Machine-learning estimates, not calculations

Hf0.5Zr0.5O2 in hafnia's polar orthorhombic form, with Hf and Zr in alternate (001) planes, complex of the Ba_Hf substitutional defect and a single Ba atom replacing Hf at nearest-neighbour separation by ML-predicted HSE06 -> binding energy (positive if they attract) (Ba_Hf(-2) + Ba_Hf(0) → Ba_Hf–Ba_Hf(-2)) 0.79 eV
Si2N2O (space group Cmc21), Sb_Si substitution beside magnesium in place of one silicon atom by surrogate HSE06 -> neutral-state association energy 4.35 eV
α-quartz GeO2 (space group P3121), Fe at an interstitial site and an interstitial N atom side by side by ML-predicted HSE06 -> binding energy (Fermi level at mid-gap) 2.03 eV
InGaZnO4 (space group P2/m), Ge on Ga's site next to Mg on Ga's site, an ordered alloy by surrogate HSE06 -> binding energy associated with Ge_Ga(+1) + Mg_Ga(0) → Ge_Ga–Mg_Ga(+1) 0.1 eV
4H-SiC, tellurium replacing a carbon atom beside chlorine at a carbon site by ML-predicted HSE06 -> equilibrium binding energy at mid-gap -1.29 eV
CuAu-I ordered InGaAs2 (space group P-4m2), Mg_Ga-Zn_Ga pair, an ordered alloy by ML-predicted HSE06 -> binding energy of the 0 complex -0.06 eV
bulk hexagonal BN, complex of Si on the B sublattice and one Co atom in an interstitial position at nearest-neighbour separation by estimated HSE06 -> binding energy (attraction positive) for Si_B(+1) + Co_i(+1) → Si_B–Co_i(+2) -0.92 eV
bixbyite In2O3, Zn replacing an In atom paired with a V_In vacancy by surrogate HSE06 -> binding energy (positive if they attract) (Fermi level at the host's own trapped hole's level) 0.91 eV
beta-Si3N4, nearest-neighbor pair of a Si interstitial and As in place of one Si atom by estimated HSE06 -> binding energy of the complex formed via As_Si(-1) + Si_i(0) → As_Si–Si_i(-1) 2.98 eV
wurtzite AlN, Fe on Al's site next to Ga on Al's site by ML-estimated HSE06 -> binding energy when E_F lies at the conduction band's bottom -0.01 eV
monoclinic HfO2, interstitial Na directly beside the Co interstitial by ML-predicted HSE06 -> reaction energy gain for Co_i(+1) + Na_i(+1) → Co_i–Na_i(+2) -0.07 eV
zinc-blende ZnS, nearest-neighbour pair of an interstitial S atom and one Ni atom in place of a host Zn atom by estimated HSE06 -> binding energy with pair and constituents neutral 0.65 eV
monoclinic ZrO2 (space group P21/c), complex of a Be atom occupying a Zr site and interstitial Zr by ML-estimated HSE06 -> neutral binding energy 8.67 eV
zinc-blende AlAs, Ti on Al's site next to interstitial Co by ML-HSE06 -> pair binding energy at total charge +2 -0.26 eV
bixbyite Sc2O3, Te on O's site next to interstitial Li by ML-predicted HSE06 -> complex binding energy for total charge +5 -0.54 eV
cuprite Cu2O, Hf substituting for Cu next to W substituting for Cu by ML-predicted HSE06 -> energy released by the reaction Hf_Cu(+1) + W_Cu(0) → Hf_Cu–W_Cu(+1) 0.3 eV